* YFe2PN2 in Fm-3m: ML-DD-RSH-CAM estimated E_gap 0.47 eV
* amorphous germanium-antimony-tellurium-selenium (23 at.% Ge, 11 at.% Sb, 44 at.% Te and 22 at.% Se): ML-DFT (r2SCAN) (remark: a learned potential made the glass) static dielectric constant ε_0 23.1
* Ga₄Co₂In₅ (100) surface in #55: ML-DFT (r2SCAN) r2SCAN-calculated fluorine adsorption energy ΔE_F -0.85 eV
* SrMgP₃O₂N₅ in #14, nitrogen-site carbon: ML-r2SCAN with HSE06 band edges (remark: further charges may be stable) acceptor ionization energy (0/1-) 2.22 eV
* Sc(NH₃)Br₃ in #1: ML-r2SCAN and r2SCAN+rVV10 ε_s 6.32
* Ti₂Ga₆GeO₁₅ in #64, temperature: 300 K: ML-DFT (r2SCAN) monoisotopic lattice thermal conductivity 6.4 W/mK
* HgCd3O4 in Pmn21: ML-DFT (r2SCAN) (remark: without LO-TO splitting) ω_max(Γ) 481 cm⁻¹
* Na₂HgI₄ in #10: ML-HSE06+D3 estimated E_gap 2.50 eV
* LiGaSi₅As₆ in #157: ML-HSE06 with spin-orbit coupling where it matters m_e* 0.35 m_0
* BL SeICl: ML-r2SCAN+rVV10 (remark: this method failed a lab check) W_sep 0.228 J/m2
* BaNb2O4 in Pmmn: ML-r2SCAN0 (remark: without LO-TO splitting) ω_max(Γ) 703 cm⁻¹
* Sc4Ti6Nb3Al6Ag in P2, (10-1) surface: ML-DFT (r2SCAN) work function Φ 3.73 eV
* amorphous germanium-arsenic-tellurium (10 at.% Ge, 13 at.% As and 77 at.% Te): ML-r2SCAN+D3 (remark: a learned potential made the glass) per-atom formation energy 0.10 eV/atom
* a-Al₃₀.₉Hf₁₂O₃₀.₉N₂₆.₃: ML-DFT (r2SCAN) (remark: a learned potential made the glass) static dielectric constant ε_0 13.3
* Zn2Be2SeS3 in Pmn21, (010) surface: ML-DFT (r2SCAN) IP 6.39 eV
* SrHf3C2P2 in R-3m, (01-18) surface: ML-DFT (r2SCAN) work function Φ 3.66 eV
* Na₂CuO₂ in #71: ML-r2SCAN+U m_e* 3.2 m_0
* Zr₄SiC₂ in #71: ML-DFT (r2SCAN) plasma frequency 3.18 eV
* Ni(111)/WSe₂ monolayer junction: ML-r2SCAN+rVV10 with HSE06 band edges (remark: this method failed a lab check) Φ_Bn 0.83 eV
* Si₁₅O₈N₁₄ in #36: ML-DFT (r2SCAN) ε_elec from r2SCAN 3.29
* LaPt₂/diamond(110) Schottky contact: ML-r2SCAN with HSE06 band edges (remark: this method failed a lab check) Φ_Bn 4.01 eV
* film of TaAs(001) (I4₁md) on Ga₂O₃(10-11) (R-3c): ML-r2SCAN+rVV10 with HSE06 band edges (remark: this method failed a lab check) Φ_Bn 0.33 eV
* Fe in #225, isolated Ti solute atom: ML-DFT (r2SCAN) dissolution energy from the elemental solute -0.50 eV
* a-Al-Ge-Ti-O (cation ratio Al:Ge:Ti = 72:21:7): ML-r2SCAN+rVV10 (remark: a learned potential made the glass) mass density 3.60 g/cm3